These calculated values have been blurred a little, so none is exact.

The approximate HSE functional places the (3+/2+) triple donor level above the valence band for the Sn(Si)–N(O) center in low quartz (O2Si) (remark: the host may rearrange around N_O–Sn_Si(+3); N_O–Sn_Si(+3) may not be converged; the host may rearrange around N_O–Sn_Si(+2)) at 0.22 eV.
Turning to Sb in place of As at the interface of Al0.25Ga0.75As on GaAs(001) (1.56×10¹⁴ per cm²), the approximate HSE ΔE_seg (Al0.25Ga0.75As bulk → interface) amounts to -0.12 eV.
Checked the approximate r²SCAN lowest energy found at a separation of 3.61 Å relative to the nearest-neighbor pair (charge state 0) for the Si(B)–Be(B) center in c-BN and got about 0.41 eV.
According to approximate r2SCAN with HSE06 band edges, the p-type Schottky barrier height for the interface between TiC and In2AsP(001) (remark: this method failed a lab check: a barrier's change between two contacts on one III–V crystal; this method failed a lab check: a barrier's change between two nitrides or other such compounds on Si or Ge) equals about 1.54 eV.
For a crystalline Hf3Cd gate electrode on a-Al2O3, interfacial oxygen 7 nm⁻² (remark: a learned potential made the glass), the approximate r²SCAN work of separation with slabs frozen at the interface geometry is about 2.26 J m⁻².
If approximate r2SCAN+rVV10 is used for V-terminated SrVO3(001) with an Os(0001) overlayer, the resulting work of interfacial separation per unit area is 1.04 J m⁻².
With exchange and correlation described by approximate r2SCAN+rVV10 with HSE06 band edges, the conduction-band offset (BaAu2O4 minus InF3) for I41/a BaAu2O4(110) on R-3c InF3(0001) is about 1.3 eV.
Our approximate PBE0 estimate of the (2+/0) transition level above the valence band for the H(i)–v(N) center in beta-N4Si3 (#176) (remark: the host may rearrange around v_N–H_i(0)) is 1.83 eV.
According to approximate r²SCAN, the lowest energy found at a separation of 4.79 Å relative to the nearest-neighbor pair (charge state -1) for the Y(La)–N(O) center in A-La2O3 equals about -0.09 eV.
For the Bi(Si)–Au(Si) center in Si, we find the approximate HSE (0/1−) acceptor level above the valence band to be 1.02 eV.
The (3−/5−) transition level above the valence band that approximate PBE0 assigns to the O(i)–C(Al) center in alpha-Al2O3 (#167) (remark: some electrons of C_Al–O_i(-5) may be the host's own; C_Al–O_i(-5) may not be converged) is 8.15 eV.
The separation work obtained with approximate r2SCAN+rVV10 for NiS in bilayer form (remark: this method failed a lab check: work of separation) is about 0.44 J m⁻².
For a system consisting of monolayer HfS3 stacked on monolayer SnS (remark: this method failed a lab check: barrier for holes), the approximate r2SCAN+rVV10 with HSE06 band edges valence-band offset (SnS minus HfS3) is 1.27 eV.
For the conduction-band offset (AlAs0.625Sb0.375 minus In0.375Al0.625As) for In0.375Al0.625As/AlAs0.625Sb0.375 on GaAs0.6875Sb0.3125(001), the approximate HSE06 with spin–orbit coupling value is -0.11 eV.
Next is C(i) migration in OZn (q = +2), where approximate r²SCAN puts the three-dimensional diffusion barrier (upper limit) at 1.66 eV.
In the case of a Σ5(310) grain boundary in tungsten with boron segregated to interstitial site 1, the segregation energy per defect from approximate r2SCAN (Ansatz, on a learned potential's structure, coarse mesh) is about -4.29 eV.
With exchange and correlation described by approximate HSE06 with spin–orbit coupling, the conduction-band offset (GaAs minus In0.4375Al0.5625P) for In0.4375Al0.5625P/GaAs on GaAs(001) is about -0.1 eV.
The value we adopt for the approximate r2SCAN+rVV10 with HSE06 band edges conduction-band offset (Mg(OH)2 minus MoSi2N4) of monolayer Mg(OH)2 stacked on monolayer MoSi2N4 is 2.8 eV.
